Estimated by a model fitted to DFT

Compound  Symmetry  Case  Functional  Migration barrier [eV]
HfSiO4  I41/amd  Mn migration by the interstitial mechanism, zircon-type, charge +2  estimated DFT-r2SCAN  0.33